crystal & symmetry & functional & largest phonon DOS gap [cm⁻¹] \\
\hline
NiSbTaO$_{6}$ & P-31c & ML-r²SCAN+U & 31 \\